Machine-learning estimates, not calculations

Formula, Space group, Case, Functional, Result
4H-SiC, P63mc, complex of scandium substituting for silicon and sodium substituting for silicon, estimated HSE06, "complex binding energy (Na(Si)′′′ + Sc(Si)′ ⇌ (Na(Si)-Sc(Si))′′′′, > 0 is attractive) -1.25 eV"
monoclinic HfO2, P21/c, complex of interstitial potassium and fluorine substituting for oxygen, estimated HSE06, "complex binding energy (F(O)^• + K(i)′ ⇌ (F(O)-K(i))^×, > 0 is attractive) 0.75 eV"
hexagonal GaN, -, complex of interstitial iron and germanium substituting for gallium, ML-predicted HSE06, "complex binding energy (Ge(Ga)^• + Fe(i)^•• ⇌ (Ge(Ga)-Fe(i))^•••, > 0 is attractive) -1.07 eV"
Si-I, -, complex of palladium at a substitutional site and aluminum at a substitutional site, ML-estimated HSE06, "complex binding energy (neutral defects, > 0 is attractive) 1.27 eV"
theta-Al2O3, -, complex of interstitial beryllium and boron substituting for aluminum, ML-predicted HSE06, "complex binding energy (neutral defects, > 0 is attractive) 1.09 eV"
α-quartz SiO2, P3221, complex of a silicon vacancy and carbon substituting for oxygen, ML-predicted HSE06, "complex binding energy (neutral defects, > 0 is attractive) 6.77 eV"